Crystal & Method & Remark & Interfacial work of separation [J/m2] \\
\hline
CuSe$_2$(001) covered by Ba$_2$ZnAs$_2$(110) & ML-r2SCAN+rVV10 & this method failed a lab check & 1.06 \\